Mg<sub>2</sub>Ni in #70, (100) slab by ML-r²SCAN => specific surface energy 1.2 J/m²
BL Sb<sub>2</sub>Te<sub>2</sub>S by ML-r2SCAN+rVV10 (remark: this method failed a lab check) => work of adhesion 0.31 J/m²
Ir<sub>2</sub>Cu in #164, (01-11) slab by ML-r²SCAN => work function 5.4 eV
CuAsO4 in C2/m, Se on As's site by ML-r2SCAN+rVV10 with HSE06 band edges (remark: further charges may be stable) => (+/0) donor level above the valence band 1.4 eV